Estimates, from a fitted model

<!-- Ta₀.₅₄Ni₀.₂₉₆Co₀.₀₇₄Ge₀.₀₉ ML-estimated elastic modulus E: 270 GPa -->
Take the ML-estimated polycrystalline Young's modulus of AgClMn₄O₄ [P4/n] to be 72 gigapascals.